Calculated results with some random noise added

1. TiO2, interstitial F, q = +1, rutile: approximate r2SCAN (remark: At the highest saddle the closed shell isn't the lowest electronic state) migration enthalpy (along [1 -1 0]) 2.26 eV
2. zinc-blende BAs, 0 state of interstitially diffusing Ar: approximate r2SCAN migration enthalpy (in all three dimensions) 2.06 eV
3. SnO2 in P42/mnm, interstitial P atom [+3], rutile: approximate r2SCAN (remark: At the lowest form or the saddle a carrier is only weakly bound, and spreads over much of the supercell) migration barrier (along [0 0 1]) 1.48 eV
4. GaAs in F-43m, interstitial Au diffusion, zinc-blende, charge +1: approximate r2SCAN long-range migration barrier (in all three dimensions) 0.2 eV